Estimates for ideal, clean interfaces

crystal	functional	remark	result
PtCoO₂(011̄2) on copper monotelluride (001)	ML-r²SCAN+rVV10	-	work of separation (WoS) 0.62 J m-2
scandium arsenide (100) on ScPt₃(100)	ML-r²SCAN+rVV10	-	work of separation (WoS) 3.02 J m-2
P-62m TaN(11-20) on R3m NiS(11-20)	ML-r²SCAN+rVV10	-	work of separation (WoS) 0.85 J m-2
terbium vanadate (100) on copper gallium diselenide (110)	ML-r²SCAN+rVV10	-	work of separation (WoS) 0.56 J m-2
copper(111) on aluminum(100)	ML-r²SCAN+rVV10	-	work of separation (WoS) 3.04 J m-2
I4/mmm TaNi2(001) on P6322 Ni3N(0001)	ML-r²SCAN+rVV10	-	work of separation (WoS) 4.6 J m-2
CuAu₃(111) on yttrium diboride (101̄1)	ML-r²SCAN+rVV10	-	work of separation (WoS) 2.49 J m-2
P63/m Nb3Se4(10-10) on Fm-3m LaSb(100)	ML-r²SCAN+rVV10	-	work of separation (WoS) 1.02 J m-2
P6/mmm CoSn(10-10) on Pm-3m CsPbCl3(100)	ML-r²SCAN+rVV10	this method failed a lab check: work of separation	work of separation (WoS) 1.02 J m-2
zinc(0001)/yttrium orthoaluminate (001)	ML-r²SCAN+rVV10	this method failed a lab check: a work of adhesion's change between two substrates	interfacial cleavage energy 0.72 J m-2
lithium(110) on ruthenium aluminide (111)	ML-r²SCAN+rVV10	-	work of separation (WoS) 2.89 J m-2
Pm-3m ZrRu(111) on Fm-3m TaN(100)	ML-r²SCAN+rVV10	-	work of separation (WoS) 3.37 J m-2
aluminum(100) on hafnium(0001)	ML-r²SCAN+rVV10	-	work of separation (WoS) 3.69 J m-2
platinum(111)/tungsten disilicide (110)	ML-r²SCAN+rVV10	this method has passed no lab check, and failed one on pairs that react	interfacial cleavage energy 4.33 J m-2
ruthenium(101̄0) on SrPd₂(100)	ML-r²SCAN+rVV10	-	work of separation (WoS) 3.21 J m-2
Fm-3m CaF2(111) on Cmcm La3TaO7(110)	ML-r²SCAN+rVV10	-	work of separation (WoS) 0.81 J m-2
Cu₂HgSiSe₄(010) on silver copper sulfide (100)	ML-r²SCAN+rVV10	-	work of separation (WoS) 0.5 J m-2
yttrium tetraboride (001) on Ca₂ZnN₂(001)	ML-r²SCAN+rVV10	this method failed a lab check: work of separation	work of separation (WoS) 3.49 J m-2
LaRh₂(110) on hexagonal gallium nitride (112̄0)	ML-r²SCAN+rVV10	this method failed a lab check: work of separation	work of separation (WoS) 2.26 J m-2
Fm-3m TiC(100) on Pn-3m SiC2N4(100)	ML-r²SCAN+rVV10	this method failed a lab check: work of separation	work of separation (WoS) 0.88 J m-2
ytterbium(111) on Sc₅Si₃(0001)	ML-r²SCAN+rVV10	-	work of separation (WoS) 1.88 J m-2
Fe(110) on WB(110) (α-MoB structure)	ML-r²SCAN+rVV10	this method has passed no lab check, and failed one on pairs that react	interfacial cleavage energy 4.28 J m-2
technetium(0001) on CaO₂H₂(0001)	ML-r²SCAN+rVV10	this method failed a lab check: work of separation	work of separation (WoS) 0.47 J m-2
tantalum phosphide (001) on copper diselenide (010)	ML-r²SCAN+rVV10	-	work of separation (WoS) 3.26 J m-2